Approximate values from a learned model for possibly hypothetical materials (not calculations):

Crystal & Symmetry & Theory & Work function [eV] \\
\hline
Fe$_{5}$Ge (001) & P4/mmm, no. 123 & ML-DFT-r2SCAN & 4.6 \\
Ag$_{14}$Sb$_{12}$O$_{37}$ (100) & Imm2, no. 44 & ML-DFT-r2SCAN & 5.8 \\